Machine-learning estimates, not calculations

- monoclinic HfO2 in P21/c, extra Cr atom between lattice sites adjacent to Zr substituting for Hf: ML-predicted HSE06 pair binding energy (Zr_Hf(0) + Cr_i(-2) → Zr_Hf–Cr_i(-2)) 0.22 eV